Surrogate-model predictions

[estimated r2SCAN+rVV10] TiRu(110)/LaPt2(110) stack: W_sep = 3.81 J m-2
[estimated r2SCAN+rVV10] P6/mmm YSi2(11-20) on Fm-3m Li2S(110) (remark: this method failed a lab check: work of separation): W_sep = 0.51 J m-2